Neural-network predictions for real and hypothetical materials:

ML-r²SCAN predicts that distrontium silicide (space group Fm-3m, No. 225) (remark: without LO-TO splitting) has a highest zone-center phonon frequency of 170 cm⁻¹.
ML-r²SCAN+rVV10 gives a (001) slab of I8Li2NbZn (space group P-1, No. 2) (from the bulk band edges) an ionization potential of 5.93 eV.
ML-r²SCAN+U gives B2CoO6Sr2 (space group C2/m, No. 12) a predicted band gap of 3.60 eV.
ML-r²SCAN+rVV10 with HSE06 band edges predicts that a Tl(0001)/fluorite-type CaF2(110) stack has an electron barrier of 3.91 eV.